Working with Re3Sr6Cs3GeO20? Remember its ML-estimated linear thermal expansivity is 15.7 10⁻⁶ K⁻¹.
Working with Zn3Al6TiSiS16? Remember its ML-estimated linear thermal expansivity is 11.5 10⁻⁶ K⁻¹.